Approximate values: calculated results with some random noise added.

According to approximate HSE06 hybrid DFT, the (-1/-2) double acceptor level above the valence band for the Be_Ga–v_Ga pair in wurtzite GaN (P6₃mc) (remark: Be_Ga–v_Ga can rearrange into a lower defect) equals 1.92 eV.
For the Re–vacancy pair moving on the Co sublattice in fluorite-type CoSi₂, the approximate r2SCAN meta-GGA energy at the top of the highest solute-atom jump is about 2.18 eV.
For the barrier height for holes going from In₀.₂₅Ga₀.₇₅As₀.₆₈₇₅P₀.₃₁₂₅ to Al₀.₂₅Ga₀.₇₅As₀.₅P₀.₅ of the In₀.₂₅Ga₀.₇₅As₀.₆₈₇₅P₀.₃₁₂₅/Al₀.₂₅Ga₀.₇₅As₀.₅P₀.₅ heterojunction, coherently strained to (001)-oriented GaAs, approximate HSE06+SOC yields about 0.16 eV.
What does approximate r2SCAN+rVV10 with HSE06 band edges give for the barrier height for electrons going from Bi₂Se₃ to BiOBr of BiOBr on Bi2Se3? about 0.49 eV.
If approximate HSE06 hybrid DFT is used for Ga on Zr's site next to Mg on Zr's site in monoclinic ZrO2 (P21/c) (remark: the host may rearrange around Ga_Zr–Mg_Zr(0); the host may rearrange around Ga_Zr–Mg_Zr(-1)), the resulting (0/-1) acceptor level below the conduction band is 4.44 eV.
The entry for Mg on Sc's site next to N on O's site in cubic Sc2O3 (Ia-3) records the approximate PBE0 (+1/0) donor level above the valence band as 2.85 eV.
The approximate r2SCAN meta-GGA number for the metastable (+7/+6) transition level above the valence band of the C_O–C_O pair in monoclinic ZrO₂ (P2₁/c) (remark: C_O–C_O(+6) may not be converged; a level of C_O–C_O may be missing) is about -0.20 eV.
Next is Sn substituting for Ge or Si at the Ge/Si(001) heterointerface (1.69×10¹⁴ cm⁻²), where approximate HSE06 hybrid DFT puts the shift in the band lineup of Ge with respect to Si at about -0.02 eV.
In this work, the bulk-to-site segregation energy for the Si/amorphous Ti₀.₃₃Si₀.₆₇ interface (sample 1) with B in place of Si at site 4 of layer 2 (neighboring atoms: 1 Ti and 4 Si) at the approximate HSE06+SOC level is -0.79 eV.
We consider Sc in place of Al, Ga or In at the interface of In0.5Al0.5As on In0.5Ga0.5As(001) (1.44×10¹⁴ per cm²), for which the approximate r2SCAN meta-GGA energy at the Ga site in bulk In₀.₅Ga₀.₅As relative to the main interface site is 0.0 eV.
In the case of the Be_Al–v_Al pair in wurtzite AlN (remark: Be_Al–v_Al(-4) may not be converged; Be_Al–v_Al can rearrange into a lower defect), the (-3/-4) transition level above the valence band from approximate HSE06 hybrid DFT is about 3.7 eV.
With approximate r2SCAN meta-GGA, the E_rel (replacing Ga, GaN atomic layer 3, ref. main interface site) for substitutional Be on the Al or Ga site at the Al₀.₂₅Ga₀.₇₅N/GaN(0001) heterointerface (2.85×10¹⁴ cm⁻²) is 0.01 eV.
